Estimates for ideal, clean interfaces

1. P$\bar{3}$m1 Ta$_{2}$C(0001) on P6$_{3}$mc MoN(11$\bar{2}$0): surrogate r²SCAN+rVV10 work per unit area to separate the interface into two free surfaces 4.57 J/m^2
2. In$_{2}$O$_{3}$(01$\bar{1}$2) (corundum structure)/W(110) interface: surrogate r²SCAN+rVV10 (remark: this method failed a lab check: a work of adhesion's change between two substrates) reversible work per unit area to separate the interface into two free surfaces 3.06 J/m^2